# Machine-learning estimates for known or invented materials (not first-principles results)

[ML-r2SCAN+rVV10] Ca₃Ba₂Ge₅Se₁₂ (P4/nmm): effective mass of electrons = 0.4 m0
[ML-DFT (PBEsol)] Hf₈Si₂N₃ (C2/m): incompressibility = 180 GPa
[ML-DFT (r2SCAN)] amorphous silicon lanthanum yttrium oxynitride (Si₀.₆₄La₀.₂₇Y₀.₀₉O₁.₂₃₅N₀.₃₉) (remark: a learned potential made the glass): predicted energy gap including band tails = 3.5 eV
[ML-r2SCAN with HSE06 band edges] YPt₃–4H-SiC (0001) interface (remark: this method failed a lab check): ΦBn = 1.6 eV